All results below come from a machine-learned surrogate that estimates what the named method would give; none is a calculation or measurement. Some random noise has been added.

Checked the surrogate r2SCAN meta-GGA relaxed work of separation (impurity left on the energetically preferred surface) for O-terminated PtCoO2(0001) covered first with 0.38 ML of H and then with nickel(001) (remark: not checked against measurements) and got 1.8 J/m^2.
The surrogate r2SCAN meta-GGA number for the relaxed work of separation (cost per unit area of detaching the film, with the impurity on the more favourable face) of the interface between silver(001) and zinc oxide (10-10) containing 7.0 atoms of Mg per square nanometre (remark: not checked against measurements) is 1.9 J/m^2.
Property: relaxed work of separation (impurity left on the energetically preferred surface); system: molybdenum(110) deposited over H at 0.44 monolayer coverage on N-terminated ditantalum nitride (11-21) (remark: this method has passed no lab check, and failed one on pairs that react); surrogate r2SCAN+rVV10 value: 2.9 J/m^2.
Surrogate r2SCAN+rVV10 predicts the relaxed separation energy per unit area for the bismuth(0001)/molybdenum disilicide (101) boundary decorated with C at a dose of 3.7e14 cm^-2 (remark: this method has passed no lab check, and failed one on pairs that react) to be about 0.89 J/m^2.
For molybdenum(110) deposited over H at 10.7 atoms per nm² on Ti-terminated lead titanate (100) (remark: this method failed a lab check: a work of adhesion's change between two substrates), the surrogate r2SCAN+rVV10 relaxed film-substrate work of separation is 0.75 J/m^2.
